# ML estimates for known or invented materials (not calculations)

crystal; method; remark; bond length averaged over all bonds [angstrom]
amorphous B50Mo27Te16P7; ML-r2SCAN meta-GGA; a learned potential made the glass; 2.371